ZnS0.1875Se0.8125/In0.625Al0.375P on GaAs(001) | ML-HSE06 + SOC (remark: this method failed a lab check) | valence band offset ΔE_v (positive if lower in the second layer) -0.36 eV
ZnCdTe (Zn fraction 0.3125)/InSb on GaSb(001) | ML-HSE06 + SOC (remark: this method failed a lab check) | valence band offset ΔE_v (positive if lower in the second layer) -0.84 eV
Al0.875Ga0.125As0.1875P0.8125/In0.375Al0.625P on GaAs(110) | ML-HSE06 + SOC (remark: this method failed a lab check) | valence band offset ΔE_v (positive if lower in the second layer) 0.05 eV
Si0.375Ge0.53125Sn0.09375/Si on Si(001) | ML-HSE06 + SOC (remark: this method failed a lab check) | valence band offset ΔE_v (positive if lower in the second layer) 0.89 eV
Al0.75Ga0.25As0.3125P0.5625Sb0.125/SiGe (Ge fraction 0.3125) on Ge(001) | ML-HSE06 + SOC (remark: this method failed a lab check) | valence band offset ΔE_v (positive if lower in the second layer) -0.48 eV
GaAs/AlPSb (Sb fraction 0.625) on Al0.9375Ga0.0625As(110) | ML-HSE06 + SOC (remark: this method failed a lab check) | valence band offset ΔE_v (positive if lower in the second layer) -0.28 eV
In0.875Ga0.125As/InAs0.375P0.625 on InP(001) | ML-HSE06 + SOC (remark: this method failed a lab check) | valence band offset ΔE_v (positive if lower in the second layer) 0.31 eV
ZnCdSe (Zn fraction 0.375)/HgCdS (Hg fraction 0.0625) on In0.125Al0.875Sb(001) | ML-HSE06 + SOC (remark: this method failed a lab check) | valence band offset ΔE_v (positive if lower in the second layer) 0.38 eV
InGaAs (In fraction 0.875)/In0.1875Al0.8125As0.4375Sb0.5625 on InAs(001) | ML-HSE06 + SOC (remark: this method failed a lab check) | valence band offset ΔE_v (positive if lower in the second layer) -0.05 eV
SiGe (Ge fraction 0.28125)/SiGe (Ge fraction 0.09375) on Si0.75Ge0.25(001) | ML-HSE06 + SOC (remark: this method failed a lab check) | valence band offset ΔE_v (positive if lower in the second layer) 0.12 eV
In0.0625Al0.5625Ga0.375As/In0.4375Al0.1875Ga0.375As on GaAs(001) | ML-HSE06 + SOC (remark: this method failed a lab check) | valence band offset ΔE_v (positive if lower in the second layer) -0.33 eV
InAlP (In fraction 0.9375)/InAs0.375P0.5Sb0.125 on Zn0.25Cd0.75Se(001) | ML-HSE06 + SOC (remark: this method failed a lab check) | valence band offset ΔE_v (positive if lower in the second layer) -0.43 eV
In0.875Al0.125As0.6875P0.3125/Al0.6875Ga0.3125As on GaAs(001) | ML-HSE06 + SOC (remark: this method failed a lab check) | valence band offset ΔE_v (positive if lower in the second layer) 0.44 eV
GaAs/InGaP (In fraction 0.75) on In0.8125Al0.1875P(001) | ML-HSE06 + SOC (remark: this method failed a lab check) | valence band offset ΔE_v (positive if lower in the second layer) 0.53 eV
In0.625Ga0.375As/GaAs on InP(001) | ML-HSE06 + SOC (remark: this method failed a lab check) | valence band offset ΔE_v (positive if lower in the second layer) -0.13 eV
InP/In0.5Al0.5As0.125P0.875 on InAs0.0625P0.9375(001) | ML-HSE06 + SOC (remark: this method failed a lab check) | valence band offset ΔE_v (positive if lower in the second layer) 0.03 eV
Al0.25Ga0.75As/GaAs0.5P0.5 on GaAs0.875P0.125(001) | ML-HSE06 + SOC (remark: this method failed a lab check) | valence band offset ΔE_v (positive if lower in the second layer) 0.05 eV
InAlAs (In fraction 0.3125)/Si on InP(001) | ML-HSE06 + SOC (remark: this method failed a lab check) | valence band offset ΔE_v (positive if lower in the second layer) -0.34 eV
InAs/In0.9375Al0.0625As0.3125P0.6875 on InP(001) | ML-HSE06 + SOC (remark: this method failed a lab check) | valence band offset ΔE_v (positive if lower in the second layer) 0.43 eV
ZnCdSe (Zn fraction 0.9375)/In0.0625Ga0.9375As0.875Sb0.125 on AlAs0.5P0.5(001) | ML-HSE06 + SOC (remark: this method failed a lab check) | valence band offset ΔE_v (positive if lower in the second layer) -1.15 eV
Zn0.3125Cd0.6875Se/AlAs0.9375P0.0625 on GaAs(001) | ML-HSE06 + SOC (remark: this method failed a lab check) | valence band offset ΔE_v (positive if lower in the second layer) -0.22 eV
InAlAs (In fraction 0.4375)/Al0.375Ga0.625As0.625Sb0.375 on GaAs(110) | ML-HSE06 + SOC (remark: this method failed a lab check) | valence band offset ΔE_v (positive if lower in the second layer) -0.52 eV
InAlAs (In fraction 0.8125)/In0.5625Al0.1875Ga0.25As0.8125Sb0.1875 on InP(001) | ML-HSE06 + SOC (remark: this method failed a lab check) | valence band offset ΔE_v (positive if lower in the second layer) -0.19 eV
InGaSb (In fraction 0.1875)/CdMgSe (Cd fraction 0.125) on InAs(001) | ML-HSE06 + SOC (remark: this method failed a lab check) | valence band offset ΔE_v (positive if lower in the second layer) 2.24 eV